Machine-learning estimates, not calculations

At the ML-HSE06 level, one P atom in place of a host Al atom and one Se atom in place of a host O atom side by side in α-Al2O3 shows a binding energy (positive if they attract) (P_Al(+2) + Se_O(0) → P_Al–Se_O(+2)) of 0.84 eV. According to ML-predicted HSE06, Ta occupying one La site with Al occupying one La site as its nearest neighbour in hexagonal La2O3 has an energy lowering upon pairing, Al_La(+1) + Ta_La(+2) → Al_La–Ta_La(+3) of 0.12 eV. At the ML-HSE06 level, Cd on Ga's site next to Zr on Ga's site in wurtzite GaN [P63mc] shows a binding energy (Fermi level at the valence band's top) of 0.16 eV. According to ML-estimated HSE06, vacancy-mediated Cr_Si (V_Si partner) in charge state +3 in SiC (4H) has a long-range migration barrier of 5.45 eV. At the ML-predicted HSE06 level, the Cu_i defect directly beside an extra K atom between lattice sites in monoclinic HfO2 [P21/c] shows a binding energy for all-neutral constituents of 1.47 eV. At the estimated HSE06 level, F replacing a S atom next to an extra, interstitial F atom in 2H-WS2 shows a Fermi-level-dependent binding energy at the valence band's top of 1.37 eV. At the ML-predicted HSE06 level, vanadium (V, which isn't a vacancy) on Ge's site next to a vacancy of Ge in diamond-cubic Ge [Fd-3m] shows a pair binding energy for vanadium_Ge[+] + Vac_Ge[2−] ⇌ (vanadium_Ge–Vac_Ge)[−] (positive means attraction) of 1.54 eV. According to ML-HSE06, the C_O-Se_O complex in wurtzite BeO (remark: shallow levels aren't counted) has a ε(+3/+2) referenced to the valence band edge of 1.42 eV. According to ML-estimated HSE06, interstitial H with the H interstitial as its nearest neighbour in bixbyite In2O3 has a binding energy of the pair in charge state +2 of -0.28 eV. According to ML-predicted HSE06, Mo on C's site next to interstitial Cr in C [Fd-3m] has a binding energy when E_F lies at the valence band's top of -1.9 eV. At the ML-estimated r2SCAN level, Te on O moving with a neighbouring V_O with charge 0 in SiO2 [P3221] (α-quartz) shows a rate-limiting migration barrier of 4.89 eV. According to ML-HSE06, a complex of Re on the Hf site and substitutional Si on the Hf sublattice in HfZrO4 [Pc] (an ordered alloy) has a binding energy of the complex formed via Re_Hf(+2) + Si_Hf(0) → Re_Hf–Si_Hf(+2) of 0.52 eV. According to estimated HSE06, the V_Al-C_i pair in wurtzite AlN (remark: shallow levels aren't counted) has a -1/-2 transition level relative to the CBM (downward) of 1.78 eV. According to ML-predicted r2SCAN, Fe substituting Zr and migrating via a Zr vacancy in charge state 0 in ZrO2 (tetragonal) has a kinetic barrier to long-range diffusion of 3.36 eV. According to ML-predicted r2SCAN, the -2 state of Ti on the Ga site paired with a Ga vacancy in GaSb [F-43m] (zinc-blende) has a migration barrier of 1.79 eV. According to surrogate HSE06, a nearest-neighbor pair of a Te_O substitution and barium on the gallium site in β-Ga2O3 has a binding energy of the pair in charge state +3 of 2.85 eV.